Estimates for ideal, clean interfaces

Compound	Theory	Work of separation [J/m²]
hexagonal Sc5Ge3(10-10) deposited on hexagonal La(0001)	estimated r²SCAN+rVV10	2.13